ML estimates for possibly hypothetical materials (not first-principles results).

crystal; space group; case; method; remark; ionisation energy [eV]
Na2Li2Sr2CaTi2N6(010); No. 8; -; ML-r2SCAN meta-GGA; -; 2.6
TbOBr(01-18); No. 166; -; ML-r2SCAN meta-GGA; 4f levels left out; 6.4
SeO2(10-1); No. 14; -; ML-r²SCAN+D4; -; 7.4
Ba4TeO7(210); No. 216; -; ML-r2SCAN meta-GGA; -; 3.5
Mg6SiO4(SO4); No. 141; (101)-oriented surface; ML-r2SCAN meta-GGA; -; 4.9
Co3O2Te(310); No. 72; -; ML-r2SCAN meta-GGA; -; 4.7
K2BiNi3O8(010); No. 14; -; ML-r²SCAN+U; -; 3.8
BSCl; P-3m1; (0001) surface; ML-r²SCAN+rVV10; -; 6.6